Surrogate-model predictions for materials that may not exist:

We ran an ML model of the study of a defect (r²SCAN, against HSE06's band edges) on a Sr interstitial in ordered Sn0.875Si0.125O2 in Immm (remark: further charges may be stable) and found that its E_form (mid-gap Fermi level, growth conditions favoring the defect) is 2.50 eV.
We ran ML-r²SCAN with HSE06 band edges on a Mg-on-In antisite defect in MgIn2S4 in Pnma (in the growth that favours it most) (remark: further charges may be stable) and found that its defect formation energy E^f for a mid-gap Fermi level is 0.44 eV.
We ran ML-r²SCAN with HSE06 band edges on a Mg-on-W antisite defect in Ra2MgWO6 in Fm-3m (in the growth that favours it most) (remark: further charges may be stable) and found that its defect formation energy E^f for a mid-gap Fermi level is 2.36 eV.
We ran ML-r²SCAN with HSE06 band edges on a vacancy on the Sr sublattice in Sr3MgO4 in Cmmm (in the growth that favours it most) (remark: further charges may be stable) and found that its defect formation energy E^f for a mid-gap Fermi level is -0.47 eV.
When Fe incorporated on the Sn sublattice in Cu2BeSnS4 in I-42m (in the growth that favours it most) is calculated with ML-r²SCAN with HSE06 band edges (remark: further charges may be stable), the defect formation energy E^f for a mid-gap Fermi level is 0.60 eV.
We ran an ML model of the study of a defect (r²SCAN, against HSE06's band edges) on Bi incorporated on the Hf sublattice in HfO2 in Pnma (remark: further charges may be stable) and found that its E_form (mid-gap Fermi level, growth conditions favoring the defect) is 2.02 eV.
When Fe incorporated on the Mo sublattice in NbMoTcS6 in P63/m (in the growth that favours it most) is calculated with ML-r²SCAN with HSE06 band edges (remark: further charges may be stable), the defect formation energy E^f for a mid-gap Fermi level is 1.86 eV.
We ran ML-r²SCAN with HSE06 band edges on the Se self-interstitial in SnW2Se6 in P-1 (in the growth that favours it most) (remark: further charges may be stable) and found that its defect formation energy E^f for a mid-gap Fermi level is 1.75 eV.
When Ba on Sr's site in Sr2Si in Pnma (in the growth that favours it most) is calculated with ML-r²SCAN with HSE06 band edges (remark: further charges may be stable), the defect formation energy E^f for a mid-gap Fermi level is 0.15 eV.
When Se incorporated on the Si sublattice in ordered ZnSiSb0.5As1.5 in C2 is calculated with an ML model of the study of a defect (r²SCAN, against HSE06's band edges) (remark: further charges may be stable), the E_form (mid-gap Fermi level, growth conditions favoring the defect) is 2.32 eV.
When Sb incorporated on the Te sublattice in AgCdAlTe3 in Cm (in the growth that favours it most) is calculated with ML-r²SCAN+rVV10 with HSE06 band edges (remark: further charges may be stable), the defect formation energy E^f for a mid-gap Fermi level is 0.56 eV.
We ran ML-r²SCAN with HSE06 band edges on Th vacancy in Sr4Th3SnO12 in P-1 (in the growth that favours it most) (remark: further charges may be stable) and found that its defect formation energy E^f for a mid-gap Fermi level is 1.97 eV.
We ran ML-r²SCAN+rVV10 with HSE06 band edges on a vacancy on the S sublattice in Sr2As2Se3S4 in P-1 (in the growth that favours it most) (remark: further charges may be stable) and found that its defect formation energy E^f for a mid-gap Fermi level is 0.79 eV.
When C incorporated on the As sublattice in monoclinic CoAs2 (in the growth that favours it most) is calculated with ML-r²SCAN with HSE06 band edges (remark: further charges may be stable), the defect formation energy E^f for a mid-gap Fermi level is 3.46 eV.
When a H interstitial in ordered In0.5Al0.5BAs2 in Pmn21 is calculated with an ML model of the study of a defect (r²SCAN+rVV10, against HSE06's band edges) (remark: further charges may be stable), the E_form (mid-gap Fermi level, growth conditions favoring the defect) is 1.45 eV.
We ran ML-r²SCAN with HSE06 band edges on an O-on-Po antisite defect in Gd2OPo2 in P21/c (in the growth that favours it most) (remark: further charges may be stable) and found that its defect formation energy E^f for a mid-gap Fermi level is 1.83 eV.
We ran ML-r²SCAN with HSE06 band edges on Al vacancy in LiGeAlO4 in I-4 (in the growth that favours it most) (remark: further charges may be stable) and found that its defect formation energy E^f for a mid-gap Fermi level is 5.75 eV.
When La incorporated on the Sr sublattice in Sr2CaWO6 in P21/c (in the growth that favours it most) is calculated with ML-r²SCAN with HSE06 band edges (remark: further charges may be stable), the defect formation energy E^f for a mid-gap Fermi level is -1.41 eV.
We ran an ML model of the study of a defect (r²SCAN, against HSE06's band edges) on La incorporated on the Ge sublattice in RbCd3GeAs6 in P-1 (remark: further charges may be stable) and found that its E_form (mid-gap Fermi level, growth conditions favoring the defect) is 2.13 eV.
When Cs incorporated on the Ba sublattice in BaGa4O7 in Pmn21 (in the growth that favours it most) is calculated with ML-r²SCAN with HSE06 band edges (remark: further charges may be stable), the defect formation energy E^f for a mid-gap Fermi level is 1.15 eV.
We ran an ML model of the study of a defect (r²SCAN, against HSE06's band edges) on interstitial S in CdSnP2 in Pna21 (remark: further charges may be stable) and found that its E_form (mid-gap Fermi level, growth conditions favoring the defect) is 2.13 eV.
We ran ML-r²SCAN with HSE06 band edges on vanadium incorporated on the W sublattice in Li4WO5 in P-1 (in the growth that favours it most) (remark: further charges may be stable) and found that its defect formation energy E^f for a mid-gap Fermi level is 0.42 eV.
When a vacancy on the vanadium sublattice in MgV2O6 in P42/mnm (in the growth that favours it most) is calculated with ML-r²SCAN with HSE06 band edges (remark: further charges may be stable), the defect formation energy E^f for a mid-gap Fermi level is 5.53 eV.
We ran ML-r²SCAN with HSE06 band edges on C incorporated on the O sublattice in PbFCl-type NdOCl (in the growth that favours it most) (remark: further charges may be stable) and found that its defect formation energy E^f for a mid-gap Fermi level is 3.28 eV.